These calculated values have been blurred a little, so none is exact.

The entry for a defect pair of a lanthanum-for-zirconium substitution and a tungsten-for-hafnium substitution in monoclinic HfZrO4 (Pc, no. 7, long-range-ordered alloy) (remark: La_Zr–W_Hf(-7) may not be converged; some electrons of La_Zr–W_Hf(-7) may be the host's own; the host may rearrange around La_Zr–W_Hf(-7); some electrons of W_Hf(-6) may be the host's own; W_Hf(-6) may not be converged; the host may rearrange around W_Hf(-6)) records the approximate DFT (r2SCAN) binding energy (positive if they attract) (La_Zr(-1) + W_Hf(-6) → La_Zr–W_Hf(-7)) as -0.4 eV.
Using approximate hybrid DFT (HSE06), we find that the binding energy (positive if they attract) (Fermi level at the conduction band's bottom) for a defect pair of a boron-for-carbon substitution and a vanadium-for-silicon substitution in 4H-SiC (P6_3mc, no. 186) is about -1.0 eV.
If you need the binding energy (positive if they attract) (Be_B(-1) + v_B(-3) → Be_B–v_B(-4)) for a defect pair of a beryllium-for-boron substitution and a boron vacancy in zinc-blende BN (remark: Be_B–v_B(-4) may not be converged; Be_B–v_B can rearrange into a lower defect; v_B(-3) may not be converged), approximate hybrid DFT (HSE06) gives about -2.01 eV.
The predicted binding energy (positive if they attract) (Fermi level at the conduction band's bottom) for a vacancy of Ge next to interstitial H in zinc-blende SiGe (F-43m, an ordered alloy) (remark: v_Ge–H_i(-2) can rearrange into a lower defect; v_Ge(-3) can rearrange into a lower defect), using approximate hybrid DFT (HSE06), is about 1.85 eV.
